- cubic Mg$_{3}$Fe$_{2}$Ge$_{3}$O$_{12}$ in Ia$\bar{3}$d, no. 230: ML-r2SCAN+U effective mass (holes) 7.3 m_0
- monoclinic rubidium cadmium vanadium chloride (RbCdVCl$_{6}$) in C2, no. 5: ML-r2SCAN+U+rVV10 effective mass (holes) 13.8 m_0
- orthorhombic bismuth scandium iridium oxide (BiSc$_{2}$IrO$_{8}$) in Cmmm, no. 65: ML-r²SCAN effective mass (holes) 4.6 m_0
- monoclinic Ca$_{4}$SbAsI$_{2}$ in P2/m, no. 10: ML-r2SCAN+rVV10 effective mass (holes) 0.77 m_0
- monoclinic CuOF in C2/m, no. 12: ML-r2SCAN+U+rVV10 effective mass (holes) 2.90 m_0
- CaCu(PO4)(OH) in Pmmn: ML-r²SCAN effective mass (holes) 4.4 m_0
- monoclinic Ba$_{2}$Cu$_{2}$CSe$_{2}$ in C2/m, no. 12: ML-r2SCAN+rVV10 effective mass (holes) 0.81 m_0
- orthorhombic TeF$_{4}$ in P2$_{1}$2$_{1}$2$_{1}$, no. 19: ML-r²SCAN effective mass (holes) 2.66 m_0
- CuLaI6 in C2/c: ML-r2SCAN+rVV10 effective mass (holes) 1.94 m_0
- BiAl₂Se₄ in #126: ML-r2SCAN+rVV10 effective mass (holes) 1.76 m_0
- monoclinic ordered AgAlTe$_{0.5}$Se$_{1.5}$ in C2, no. 5: ML-r2SCAN+rVV10 effective mass (holes) 0.94 m_0
- monoclinic BaSr$_{2}$Se$_{3}$O$_{12}$ in P2$_{1}$/c, no. 14: ML-r²SCAN effective mass (holes) 15.7 m_0